ML-r²SCAN+rVV10 with HSE06 band edges gives SiC₂N₄ (100) with a TbHg (100) overlayer (remark: this method failed a lab check; 4f levels left out) a p-type Schottky barrier height of 3.5 eV.
ML-r²SCAN+rVV10 with HSE06 band edges predicts that cubic ZnF₂ (110) with a B₁₃C₂ (01-12) overlayer (remark: this method failed a lab check) has a p-type Schottky barrier height of 5.5 eV.
ML-r²SCAN+rVV10 with HSE06 band edges gives AlN (11-20) with a hexagonal NbN (10-10) overlayer (remark: this method failed a lab check) a p-type Schottky barrier height of 2.4 eV.
ML-r²SCAN+rVV10 with HSE06 band edges gives Pnma PtSi(101) on Pnma Ca2SiO4(100) (remark: this method failed a lab check) a p-type Schottky barrier height of 3.5 eV.
ML-r²SCAN+rVV10 with HSE06 band edges gives P63/mmc La(0001) on Pnma InSbS3(001) (remark: this method failed a lab check) a p-type Schottky barrier height of 1.9 eV.
ML-r²SCAN+rVV10 with HSE06 band edges predicts that KNdTe₂ (10-11) with a CuSe₂ (101) overlayer (remark: this method failed a lab check; 4f levels left out) has a p-type Schottky barrier height of 0.3 eV.
ML-r²SCAN+rVV10 with HSE06 band edges gives cubic ZnS (110) with a ScGe (001) overlayer (remark: this method failed a lab check) a p-type Schottky barrier height of 2.2 eV.
ML-r²SCAN+rVV10 with HSE06 band edges predicts that Ca₂Ta₂O₇ (110) with a NiAl (110) overlayer (remark: this method failed a lab check) has a p-type Schottky barrier height of 2.3 eV.
ML-r²SCAN+rVV10 with HSE06 band edges predicts that P6/mmm CoSn(0001) on P-4m2 InGaSb2(100) [zincblende (110)] (remark: this method failed a lab check) has a p-type Schottky barrier height of 0.2 eV.
ML-r²SCAN+rVV10 with HSE06 band edges predicts that AlGaAs₂ (100) [zincblende (110)] with a Mo₂B (001) overlayer, lattice match 3 (remark: this method failed a lab check) has a p-type Schottky barrier height of 1.0 eV.
ML-r²SCAN+rVV10 with HSE06 band edges gives Fm-3m Rh(111) on F-43m BAs(110) (remark: this method failed a lab check) a p-type Schottky barrier height of 0.5 eV.
ML-r²SCAN+rVV10 with HSE06 band edges predicts that cubic CdSe (100) with a TaB₂ (10-12) overlayer (remark: this method failed a lab check) has a p-type Schottky barrier height of 1.3 eV.
ML-r²SCAN+rVV10 with HSE06 band edges gives Ba₂ZnAs₂ (010) with an YB₁₂ (111) overlayer, lattice match 2 (remark: this method failed a lab check) a p-type Schottky barrier height of 0.4 eV.
ML-r²SCAN+rVV10 with HSE06 band edges predicts that cubic GeTe (110) with a RuAl (110) overlayer (remark: this method failed a lab check) has a p-type Schottky barrier height of 0.0 eV.
ML-r²SCAN+rVV10 with HSE06 band edges predicts that SrTe (100) with a CuAu (101) overlayer (remark: this method failed a lab check) has a p-type Schottky barrier height of 1.3 eV.
ML-r²SCAN+rVV10 with HSE06 band edges gives BaCl₂ (001) with a Sn (100) overlayer (remark: this method failed a lab check) a p-type Schottky barrier height of 3.4 eV.
ML-r²SCAN+rVV10 with HSE06 band edges predicts that CsAu (110) with a Pd (110) overlayer (remark: this method failed a lab check) has a p-type Schottky barrier height of 0.7 eV.
ML-r²SCAN+rVV10 with HSE06 band edges gives SrCaSi (101) with a TaN (11-20) (P-62m) overlayer, lattice match 3 (remark: this method failed a lab check) a p-type Schottky barrier height of 0.2 eV.
ML-r²SCAN+rVV10 with HSE06 band edges gives GdTaO₄ (010) with a TbHg (100) overlayer (remark: this method failed a lab check; 4f levels left out) a p-type Schottky barrier height of 4.9 eV.
ML-r²SCAN+rVV10 with HSE06 band edges predicts that ZnF₂ (110) with a Ti (10-11) overlayer (remark: this method failed a lab check) has a p-type Schottky barrier height of 5.3 eV.
ML-r²SCAN+rVV10 with HSE06 band edges predicts that Cs₂PtC₂ (10-10) with an Al (111) overlayer (remark: this method failed a lab check) has a p-type Schottky barrier height of 0.1 eV.
ML-r²SCAN+rVV10 with HSE06 band edges gives CoAsS (010) with a TiN (100) overlayer (remark: this method failed a lab check) a p-type Schottky barrier height of 1.1 eV.
ML-r²SCAN+rVV10 with HSE06 band edges predicts that Cmcm BaPd(010) on Aea2 Si2CN4(100) (remark: this method failed a lab check) has a p-type Schottky barrier height of 3.4 eV.
ML-r²SCAN+rVV10 with HSE06 band edges gives GeF₂ (011) with a MoP (10-11) overlayer (remark: this method failed a lab check) a p-type Schottky barrier height of 2.6 eV.
ML-r²SCAN+rVV10 with HSE06 band edges gives P-3m1 Co2AlSi2(01-11) on Pnma Ca2GeO4(010) (remark: this method failed a lab check) a p-type Schottky barrier height of 4.3 eV.
ML-r²SCAN+rVV10 with HSE06 band edges predicts that MgF₂ (100) with a CoSn (0001) overlayer, lattice match 2 (remark: this method failed a lab check) has a p-type Schottky barrier height of 6.9 eV.
ML-r²SCAN+rVV10 with HSE06 band edges gives LaScO₃ (001) with a PdCu₃ (100) overlayer, lattice match 2 (remark: this method failed a lab check) a p-type Schottky barrier height of 3.2 eV.
ML-r²SCAN+rVV10 with HSE06 band edges gives cubic HfO₂ (111) with an Ag₂F (10-10) overlayer (remark: this method failed a lab check) a p-type Schottky barrier height of 2.5 eV.
ML-r²SCAN+rVV10 with HSE06 band edges predicts that tetragonal PbTiO₃ (100) with a Zr₂Se (010) overlayer, lattice match 2 (remark: this method failed a lab check) has a p-type Schottky barrier height of 2.6 eV.
ML-r²SCAN+rVV10 with HSE06 band edges gives Cu₂CdSnS₄ (103) with a Pd₃S (001) overlayer (remark: this method failed a lab check) a p-type Schottky barrier height of 0.7 eV.
ML-r²SCAN+rVV10 with HSE06 band edges predicts that I4/mmm Mn3Ga(001) on P-3m1 MgCl2(0001) (remark: this method failed a lab check) has a p-type Schottky barrier height of 5.3 eV.
ML-r²SCAN+rVV10 with HSE06 band edges predicts that monoclinic BiVO₄ (11-1) with a MnSb (10-11) overlayer (remark: this method failed a lab check) has a p-type Schottky barrier height of 2.8 eV.